Properties predicted by machine learning for possibly hypothetical materials:

CaLa₂MgTi₂O₉ in P2₁/c / ML-hybrid DFT (HSE06) / static dielectric constant 52.3
Cs₄Rb₂InSnP₂S₁₁ in C2/m / ML-hybrid DFT (HSE06) / electronic permittivity 3.66